A fitted model's guesses for known or invented materials:

SrMgBe3H10 [Cm]
functional: ML-r²SCAN
ε∞ (r2SCAN): 3.45

Ba3Fe2WO9 [P-3m1]
functional: ML-r²SCAN
ε∞ (r2SCAN): 5.50

zinc metavanadate (ZnV2O6) [Pbcn]
functional: ML-r²SCAN
electronic part of the relative permittivity (εel): 6.53

Al4Si2C5 [P21/c]
functional: ML-r²SCAN
electronic part of the relative permittivity (εel): 6.86

BaZnSiS4 [Ama2]
functional: ML-r²SCAN
ε∞ (r2SCAN): 4.47

SrYLiTe3 [Cmcm]
functional: ML-HSE
electronic part of the relative permittivity (εel): 6.61

LaBiSbO6 [P2/c]
functional: ML-HSE
electronic part of the relative permittivity (εel): 4.50

Nb4VO12 [P1]
functional: ML-HSE
electronic part of the relative permittivity (εel): 4.91

KY2BiAu2Ti2O12 [Cm]
functional: ML-r²SCAN
ε∞ (r2SCAN): 5.55

gadolinium oxyhydroxide (GdO(OH)) [P21/m]
functional: ML-HSE
electronic part of the relative permittivity (εel): 3.47

Sr2BiIrO6 [C2/m]
functional: ML-HSE
electronic part of the relative permittivity (εel): 7.30

cobalt dititanate (CoTi2O5) [Cmcm]
functional: ML-r2SCAN+U and HSE06
electronic part of the relative permittivity (εel): 4.82

AgBSe2 [C2/c]
functional: ML-r2SCANh
electronic part of the relative permittivity (εel): 6.67

MnTi15S32 [R-3m]
functional: ML-r²SCAN
electronic part of the relative permittivity (εel): 14.2

Li2AgPO4 [I-42m]
functional: ML-r2SCAN and HSE06
electronic part of the relative permittivity (εel): 2.91

ScAl2CTeN [Pm]
functional: ML-r²SCAN
electronic part of the relative permittivity (εel): 7.82

KTlGe2Cl6 [Pc]
functional: ML-HSE
electronic part of the relative permittivity (εel): 3.50

CaMg2(PO4)2 [P2]
functional: ML-r²SCAN
electronic part of the relative permittivity (εel): 2.46

K2AgF3 [Immm]
functional: ML-HSE
electronic part of the relative permittivity (εel): 2.19

K2Sr2OTe2 [I4/mmm]
functional: ML-r²SCAN
ε∞ (r2SCAN): 4.17

AgTa(AsO4)2 [C2/m]
functional: ML-HSE
electronic part of the relative permittivity (εel): 3.23

spinel MgSc2Te4
functional: ML-HSE
electronic part of the relative permittivity (εel): 7.73

KZnP [F-43m]
functional: ML-r²SCAN
ε∞ (r2SCAN): 7.55

CaSb2O6 [P-31m]
functional: ML-r²SCAN
electronic part of the relative permittivity (εel): 3.34

SnTe2HClO7 [C2/m]
functional: ML-r²SCAN
ε∞ (r2SCAN): 3.75

Rb2KBa2W2O8(AsO4) [P-1]
functional: ML-r2SCAN0
electronic part of the relative permittivity (εel): 2.50

BaNiAs2O7 [P-1]
functional: ML-r2SCAN+U and HSE06
electronic part of the relative permittivity (εel): 3.14

C26H30N4O9 [C2]
functional: ML-HSE
electronic part of the relative permittivity (εel): 2.70

strontium tellurite (SrTeO3) [P21/m]
functional: ML-r²SCAN
electronic part of the relative permittivity (εel): 3.70

NaCaPaPo2S2 [Pca21]
functional: ML-r2SCAN and r2SCAN+rVV10
electronic part of the relative permittivity (εel): 8.9

Ga2GeSe4 [Cccm]
functional: ML-HSE
electronic part of the relative permittivity (εel): 9.8

GeBi2Te4 [P21]
functional: ML-r2SCAN and r2SCAN+rVV10
electronic part of the relative permittivity (εel): 25.0